Q: What does an ML model of a learned potential give for Si–As–Sb–Te glass (18 at.% Si, 38 at.% As, 18 at.% Sb and 26 at.% Te)?
A: The mass density is 4.90 g/cc.

Task: estimate the ML-r2SCAN meta-GGA result for O1 V4 [No. 139].
Answer: predicted VBM–CBM gap 0.00 eV

Q: What does ML-r2SCANh give for Mo1 N4 Sr3 [No. 15]?
A: The optical permittivity ε_opt is 4.70.

Q: What does ML-r2SCAN meta-GGA give for Bi2 Ga3 O9 Y1 [No. 44]?
A: The modulus of rigidity is 63 GPa.

Task: estimate the ML-r2SCAN+rVV10 result for amorphous Ta44H37N19 at 1.985 g/cm³ (remark: a learned potential made the glass).
Answer: E_form -0.46 eV atom⁻¹

Task: estimate the ML-r2SCAN meta-GGA result for Ag3 Bi2 Ni1 Y3 [No. 189].
Answer: bare plasma frequency ω_pl 2.30 eV

Task: estimate the ML-r2SCAN+rVV10 with HSE06 band edges result for cubic CsPbBr3 (100) with a cubic TiN (100) overlayer (remark: this method failed a lab check).
Answer: n-type Schottky barrier height -0.49 eV

Q: What does ML-HSE06 hybrid DFT give for Br6 Cs2 Ir1 Li1 [No. 164]?
A: The predicted VBM–CBM gap is 3.12 eV.

Task: estimate the ML-r2SCAN+rVV10 result for the (160) surface of Cu1 In1 S4 Zn2 [No. 31] (from the bulk band edges).
Answer: ionization energy 5.49 eV

Q: What does ML-r2SCAN+rVV10 give for 1L GaTe contacted by NbC (100)?
A: The ideal work of separation (unrelaxed) is 0.52 J m⁻².

Task: estimate the ML-HSE06 hybrid DFT result for the (010) surface of zinc cyanamide [No. 14] (from the bulk band edges).
Answer: ionization energy 6.90 eV

Task: estimate the ML-r2SCAN meta-GGA result for Ag3 Au1 O4 Si1 [No. 166].
Answer: predicted VBM–CBM gap 0.64 eV